Crystal, Space group, Case, Theory, Result
Al2BaO8Ti2, R-3, -, ML-r2SCAN+U, highest long-wavelength LO phonon frequency ωLO 961 1/cm
Ca3CuGe2In3, P-62m, -, ML-r2SCAN meta-GGA, imaginary part of the relative permittivity at 633 nm 29.0
Ir2La3Ni4Sc3Ti2Zn, P4mm, -, ML-r2SCAN meta-GGA, interband contribution to ε2 at 1.5 eV 24.4
Al2Ga11Mg3Mo3Rh6, P1, -, ML-r2SCAN meta-GGA, bare conduction-electron plasma energy Ep 2.43 eV
B4SrZn, Cmcm, -, ML-r2SCAN meta-GGA, 400–700 nm absorption cross section per volume of a sphere in water in the small-particle limit 21.8 μm²/μm³
Mg8STe7, F-43m, -, ML-r2SCAN+rVV10 and r2SCAN, polaron effective mass mp* (holes) 1.38 m0
LaMo6Pb6, Cmce, -, ML-r2SCAN+rVV10, ρ0 × λ 32.3 ×10⁻¹⁶ Ω m²
IrNbNiZn, F-43m, (1 0 0) slab, ML-r2SCAN meta-GGA, azimuthally averaged tensile surface stress 3.09 N/m